Estimates, from a fitted model

# ML-estimated fundamental band gap [eV]; ML-estimated heat of formation [eV/atom]
Sc₀.₉₈La₀.₀₂AsO₄, 5.56 -2.6
Cs₄Sn(PtI₄)₃, 1.14 -0.9
HfGeO₃, 3.39 -2.8
ytterbium aluminum arsenide (Yb₀.₅₁Al₀.₄₉As), 0.96 -1.0
Tm0.92Fe0.08H6C3O9, 3.82 -1.5
Mn2SiSe3O, 2.62 -1.1
MnFe(YS₃)₂, 0.86 -1.6
indium gallium nitride (In₀.₃₂Ga₀.₆₈N), 2.26 -0.49
Sr6NbTe2PO17, 4.08 -2.8
GdAl2AgS4, 2.34 -1.4
mercury zirconium sulfide (Hg₃Zr₂S₇), 1.72 -1.0
Ba2AsSbS5, 1.95 -1.2
rubidium tantalum sulfide (RbTaS₃) (P6₃/mmc, #194), 1.01 -1.3
cadmium cobalt telluride (Cd₄CoTe₅), 1.34 -0.41
MgBi₀.₀₅H₂Se₀.₉₅O₅, 4.72 -1.5
terbium nitride (TbN₃), 2.39 -0.55
Cs₂Pb(IBr₂)₂, 1.87 -1.3
HgAs₄In₄S₀.₀₁Se₀.₉₉ (R3m, #160), 0.26 -0.29
strontium lanthanum tin oxide (Sr₀.₉₄La₀.₀₆SnO₃), 4.47 -2.6
BeF₀.₂Cl₁.₈, 8.08 -1.8
SiGe₂, 1.01 -0.04
sodium lithium selenide (NaLiSe), 3.40 -1.4
zirconium cesium lithium selenide (ZrCsLiSe₃), 1.55 -1.6
YCr(BO₃)₂, 3.75 -3.0
DyAgS2O6, 4.07 -1.9
AlNaMg2S4, 4.47 -1.6
Sr₀.₆Pb₀.₄Te₀.₅₅Se₀.₃₅S₀.₁, 1.15 -1.4
Pr₀.₉₄₀₈Ce₀.₀₃₉₂Sb₀.₈₁Te₁.₂₁, 0.41 -1.4
BiOCl0.74Br0.26, 3.04 -1.3
Li₀.₁Ag₀.₉SbSe₂, 0.98 -0.25
Na3Cr2P3Se12, 1.29 -0.60
Si0.95Pd0.05, 0.68 -0.05